These calculated values have been blurred a little, so none is exact

Crystal & Symmetry & Case & Functional & Result \\
\hline
monoclinic hafnia & P2_1/c & W_Hf-H_i pair & approximate HSE06 hybrid DFT & transition level ε(2+/3+) measured from the VBM 2.41 eV \\
beta-Ga2O3 & C2/m & F on O's site next to Ge on Ga's site & approximate HSE06 hybrid DFT & transition level ε(0/2+) measured from the VBM 4.01 eV \\